amorphous Mg56Al19Si15V10 oxide | ML-r²SCAN (remark: a learned potential made the glass) | predicted electronic gap counting tail states 3.2 eV
amorphous (Al2O3)0.606(Sc2O3)0.229(SiO2)0.165 | ML-r²SCAN (remark: a learned potential made the glass) | predicted electronic gap counting tail states 4.2 eV
amorphous (La2O3)0.586(Al2O3)0.117(SiO2)0.198(Ta2O5)0.099 | ML-HSE (remark: a learned potential made the glass) | predicted electronic gap counting tail states 5.2 eV
amorphous (SiO2)0.802(Y2O3)0.138(La2O3)0.06 | ML-HSE (remark: a learned potential made the glass) | predicted electronic gap counting tail states 5.8 eV
amorphous (SiO2)0.894(Al2O3)0.064(TiO2)0.043 | ML-r²SCAN (remark: a learned potential made the glass) | predicted electronic gap counting tail states 3.7 eV
amorphous Ta0.67Mg0.33O1.175N0.553 | ML-r²SCAN (remark: a learned potential made the glass) | predicted electronic gap counting tail states 2.7 eV
amorphous Sr56Sb26Ta18 oxide | ML-r²SCAN (remark: a learned potential made the glass) | predicted electronic gap counting tail states 3.6 eV
amorphous Si42Mg40Ti18 oxide | ML-HSE (remark: a learned potential made the glass) | predicted electronic gap counting tail states 4.5 eV